Machine-learning estimates for known or invented materials (not first-principles results):

When hexagonal Ir6 Y1 Zr1 (P63mc) is calculated with ML-PBEsol + spin-orbit coupling, the electrical resistivity at 300 K is 85 μΩ-cm.

When MnOs3B8 (P63/mmc) is calculated with ML-GGA-PBEsol, the electrical resistivity at 300 K is 12 μΩ-cm.

We ran ML-r²SCAN on orthorhombic Ga1 Nd1 Pd1 (Pnma) and found that its electrical resistivity at 300 K is 70 μΩ-cm.

We ran ML-r²SCAN on cubic O8 Sc3 Se1 U3 Zn1 (Pm-3m) and found that its electrical resistivity at 300 K is 58 μΩ-cm.

We ran ML-PBEsol + spin-orbit coupling on Zr5RuTe3 (P63/mcm) and found that its electrical resistivity at 300 K is 101 μΩ-cm.

We ran ML-r²SCAN on orthorhombic Fe3 Th7 (Pccm) and found that its electrical resistivity at 300 K is 177 μΩ-cm.

We ran ML-r²SCAN on Y8InGaNi6 (Pm) and found that its electrical resistivity at 300 K is 78 μΩ-cm.

We ran ML-PBEsol + spin-orbit coupling on orthorhombic B2 Nb1 Ti1 (Amm2) and found that its electrical resistivity at 300 K is 13 μΩ-cm.

We ran ML-r²SCAN on Ba6Sr6CaY3 (P1) and found that its electrical resistivity at 300 K is 108 μΩ-cm.

When tetragonal Fe4 Mn3 (I4/mmm) is calculated with ML-r²SCAN, the electrical resistivity at 300 K is 41 μΩ-cm.

We ran ML-r²SCAN on trigonal As2 C7 Zr8 (P-3m1) and found that its electrical resistivity at 300 K is 23 μΩ-cm.

We ran ML-GGA-PBEsol on triclinic Mn3 Rh1 Si1 (P1) and found that its electrical resistivity at 300 K is 161 μΩ-cm.

When trigonal Mo1 N5 Y5 (P-31m) is calculated with ML-r²SCAN, the electrical resistivity at 300 K is 61 μΩ-cm.

When orthorhombic B3 Be1 Hf2 (Imm2) is calculated with ML-r²SCAN, the electrical resistivity at 300 K is 10 μΩ-cm.

We ran ML-r²SCAN on rhombohedral ZrAl3 (zirconium trialuminide) (R-3m) and found that its electrical resistivity at 300 K is 16 μΩ-cm.

We ran ML-r²SCAN on tetragonal Bi2 Cu2 Ge2 Pd6 Tb1 (P4/nmm) and found that its electrical resistivity at 300 K is 29 μΩ-cm.